Surrogate-model predictions

Task: estimate the ML-estimated r2SCAN+rVV10 result for a hexagonal Hf3Al3C5(0001)/orthorhombic titanium digermanide (010) junction.
Answer: work of separation 2.3 J/m²